Estimates, from a fitted model

Columns: ML-estimated Debye temperature [K]; ML-estimated thermal conductivity κ [W m⁻¹ K⁻¹]
MgCCs2 110 1.63
La2InTe 190 11.0
Na3VTe4 120 0.71
Tb2Ta3Ni12As13 310 9.2
Ga3Se4 240 1.98
ZnCo2Ge2 410 35.9
BaIr4Sn12 220 5.6
NiSe0.07S1.93 420 5.0
Na7MnN4 400 3.32
LaSr0.6Pb0.4CoO4 370 1.78
ErPtAs 250 5.6
BaCu2N2 290 6.7
NiPtSn 260 19.7
Rb2CuF4 250 1.46
Eu2Re6O11 360 4.21
SmRh2.4Pd3.6Ge4 280 9.0
KAlS2 260 2.34
La3Al5O12 (Ia-3d, No. 230) 610 8.3
Na2Ge2Ta2O 250 3.05
LaRh2Ga 240 15.2
PtPd2S4 260 7.8
V4.75Mo0.02Te4 250 3.34
ScAgS2 260 1.37
Ag8P0.03Ge0.97S6 170 0.276
MnGe2Ni2 340 11.7
RuW 390 44.8
CoI3 120 1.08
FeCoBi3 150 3.62
CsNiH3 190 8.5
CuGa 340 69
EuSiTi 280 4.66
Ba2BFe3O8 (P4/mmm, No. 123) 400 3.19